Estimates, from a fitted model

Columns: ML-estimated volume per atom [Å³ per atom]; ML-estimated modulus of rigidity [gigapascals]; ML-estimated thermal conductivity [W m⁻¹ K⁻¹]
K$_3$CeV$_2$O$_8$ is 16.54 24.0 1.7
CsScP2O7 is 15.20 39.8 2.4
Ba$_4$IrO$_6$ is 17.22 37.3 1.6
Ni$_3$O$_6$B$_8$ is 9.18 82 21
Ga2(HVO3)3 is 9.29 70 5.2
Cs$_{0.81}$Rb$_{0.19}$AlSe$_2$ is 33.2 7.4 0.72
Nb$_2$Zn$_3$Mo$_2$ is 15.53 84 25
KBaAsS$_4$ is 28.0 10.4 1.1